Every entry in this file is a machine-learned estimate of what the listed functional would return, not a calculated or measured result. Some random noise has been added.

Property: film-substrate work of separation (including relaxation, with the impurity remaining on the surface where it is more stable); system: the W(110)/YAlO3(010) (orthorhombic perovskite structure) interface with 2.7e14 atoms/cm² of S (remark: this method failed a lab check: a work of adhesion's change between two substrates); ML-r2SCAN+rVV10 value: about 2.08 J/m2.
In this work, the relaxed work of separation (cost per unit area of detaching the film, with the impurity on the more favourable face) for the interface between Cd(0001) and B-ended HfB2(0001) (aluminium diboride structure) containing Mn at a dose of 1.4e15 cm^-2 (remark: not checked against measurements) at the ML-r2SCAN level is 2.2 J/m2.
The ML-r2SCAN+rVV10 number for the relaxed separation energy per unit area of Mg(0001) deposited over N at an areal density of 5.4 nm^-2 on β-YF3-type YF3(010) (remark: this method failed a lab check: a work of adhesion's change between two substrates) is about 0.55 J/m2.
ML-r2SCAN predicts the work of separation after relaxation for a film of Ag(111) on W2C(101) (ζ-Fe2N structure) with a sheet density of 8.2e14 C atoms per cm² at the interface (remark: not checked against measurements) to be 1.2 J/m2.
For a system consisting of Ag(111) in contact with Pd2Si(10-11) (Fe2P structure) across an interface containing an amount of B equivalent to 0.58 ML (remark: not checked against measurements), the ML-r2SCAN relaxed work of separation (impurity left on the energetically preferred surface) is about 1.6 J/m2.
The predicted relaxed work of separation (cost per unit area of detaching the film, with the impurity on the more favourable face) for the Co(0001)/rock salt-type LiF(001) stack with Cr at 7.9 atoms per nm² between the layers (remark: not checked against measurements), using ML-r2SCAN, is 0.9 J/m2.
The predicted relaxed work of separation (impurity left on the energetically preferred surface) for the Ru(0001)/β-silicon nitride-type Si3N4(10-10) interface with 3.4e14 atoms/cm² of N (remark: this method failed its lab check), using ML-r2SCAN+rVV10, is 2.10 J/m2.
Note on an interface holding C at a dose of 1.3e15 cm^-2 between In(101) and Al2O3(100) (β-gallia structure) (remark: not checked against measurements): relaxed separation work with ML-r2SCAN is 0.1 J/m².
For a layer of TiN(001) on a substrate of MgTiO3(10-14) (ilmenite structure) with 2.7e14 atoms/cm² of C sandwiched between them (remark: this method failed a lab check: a work of adhesion's change between two substrates), we find the ML-r2SCAN+rVV10 relaxed adhesion energy (work per area to split the interface, minimized over which surface keeps the impurity) to be 1.2 J/m2.
Method: ML-r2SCAN; property: interfacial work of separation; structure: the Cu(111)/Ru-ended RuSi(111) (caesium chloride structure) stack with B at 0.37 monolayer coverage between the layers (remark: not checked against measurements); value: 2.97 J/m².
For the Ce(001)/Ta2C(01-12) (anti-CdI2 structure) interface after the addition of 8.8 Cl atoms per square nanometre (remark: not checked against measurements), ML-r2SCAN gives the relaxed film-substrate work of separation as about 1.0 J/m².
We consider Au(111) on α-MoB-type MoB(112) with 9.5 atoms/nm² of B where the two meet (remark: not checked against measurements), for which the ML-r2SCAN interfacial work of separation (both surfaces relaxed, impurity retained by the one that binds it more strongly) is 1.6 J/m².
For Na(110) on TiSi2(001) (C54 structure) with 10.2 atoms of Mn per square nanometre trapped beneath the film (remark: not checked against measurements), the ML-r2SCAN relaxed work of separation (impurity left on the energetically preferred surface) is 1.56 J/m2.
If ML-r2SCAN+rVV10 is used for the Mg(0001)/W-ended tungsten carbide-type WC(0001) interface after the addition of Cr at a dose of 1.1e15 cm^-2 (remark: this method has passed no lab check, and failed one on pairs that react), the resulting relaxed separation work (lower of the values for leaving the impurity on the film or on the substrate) is 2.5 J/m².
